# Learned estimates of DFT results (not calculations)

* cubic Be₂GeIrMnPt₂ [#225]: ML-r²SCAN Debye temperature 305 K
* tetragonal Al₄NiPd₃Ti₂ [#115]: ML-r²SCAN cohesive energy 4.69 eV/atom